ML-r2SCAN+rVV10 gives amorphous Ga72Zn16In8Zr4 oxide (remark: a learned potential made the glass) a Young's modulus of 111 GPa. ML-r2SCAN+rVV10 gives melt-quenched amorphous Zn0.63Al0.37O1.185 (remark: a learned potential made the glass) a Young's modulus of 102 GPa. ML-r2SCAN+rVV10 gives melt-quenched amorphous Si0.55Ca0.45OxNy (N/(N+O) = 0.29) (remark: a learned potential made the glass) a Young's modulus of 96 GPa. ML-r2SCAN+rVV10 gives melt-quenched amorphous In0.46Sn0.4Ga0.14O1.7 (remark: a learned potential made the glass) a Young's modulus of 118 GPa. ML-r2SCAN+rVV10 gives amorphous Ge55Ni25Si20 oxide (remark: a learned potential made the glass) a Young's modulus of 56 GPa. ML-r2SCAN+rVV10 predicts that melt-quenched amorphous B47C53 (2.718 g/cm3) (remark: a learned potential made the glass) has a Young's modulus of 431 GPa. ML-r2SCAN+rVV10 gives melt-quenched amorphous Nb0.55Y0.36Ta0.09O2.14 (remark: a learned potential made the glass) a Young's modulus of 91 GPa. ML-r2SCAN+rVV10 predicts that melt-quenched amorphous Al0.39Hf0.33Ca0.2Ta0.08O1.645 (remark: a learned potential made the glass) has a Young's modulus of 122 GPa. ML-r2SCAN+rVV10 gives melt-quenched amorphous Si0.78La0.22OxNy (N/(N+O) = 0.5) (remark: a learned potential made the glass) a Young's modulus of 125 GPa. ML-r2SCAN+rVV10 predicts that melt-quenched amorphous As6Ge4Si12Te78 (remark: a learned potential made the glass) has a Young's modulus of 18.0 GPa. ML-r2SCAN+rVV10 gives amorphous Zr92Si8 oxide (remark: a learned potential made the glass) a Young's modulus of 135 GPa. ML-r2SCAN+rVV10 predicts that melt-quenched amorphous S46Si14Te40 (remark: a learned potential made the glass) has a Young's modulus of 15.7 GPa. ML-r2SCAN+rVV10 predicts that melt-quenched amorphous Ge0.37In0.32Zr0.31O1.84 (remark: a learned potential made the glass) has a Young's modulus of 101 GPa. ML-r2SCAN+rVV10 gives amorphous Cu44Ni27La15Hf14 oxide (remark: a learned potential made the glass) a Young's modulus of 90 GPa. ML-r2SCAN+rVV10 predicts that melt-quenched amorphous Si0.48Mg0.3Al0.17B0.05O1.59 (remark: a learned potential made the glass) has a Young's modulus of 89 GPa. ML-r2SCAN+rVV10 predicts that melt-quenched amorphous Si0.5Mg0.2Y0.2Al0.1OxNy (N/(N+O) = 0.82) (remark: a learned potential made the glass) has a Young's modulus of 174 GPa. ML-r²SCAN gives amorphous Ta86Zr9Cr5 (remark: a learned potential made the glass; the modulus is about 15% above a fully relaxed glass's) a Young's modulus of 122 GPa. ML-r2SCAN+rVV10 predicts that amorphous Sb12Te43Se45 (remark: a learned potential made the glass) has a Young's modulus of 17.9 GPa. ML-r2SCAN+rVV10 predicts that melt-quenched amorphous C47H39Ta14 (1.977 g/cm3) (remark: a learned potential made the glass) has a Young's modulus of 139 GPa. ML-r2SCAN+rVV10 predicts that amorphous 55.3Al₂O₃·24.6HfO₂·10.5La₂O₃·9.6Y₂O₃ (remark: a learned potential made the glass) has a Young's modulus of 128 GPa. ML-r2SCAN+rVV10 predicts that melt-quenched amorphous Hf9Sb19Si17Te55 (remark: a learned potential made the glass) has a Young's modulus of 22.2 GPa. ML-r2SCAN+rVV10 predicts that melt-quenched amorphous Ge36Sn14Te50 (remark: a learned potential made the glass) has a Young's modulus of 29.3 GPa. ML-r²SCAN gives melt-quenched amorphous B4Co75N15Ta6 (remark: a learned potential made the glass; the modulus is about 15% above a fully relaxed glass's) a Young's modulus of 161 GPa. ML-r2SCAN+rVV10 predicts that melt-quenched amorphous As10S21Sb32Te37 (remark: a learned potential made the glass) has a Young's modulus of 20.6 GPa.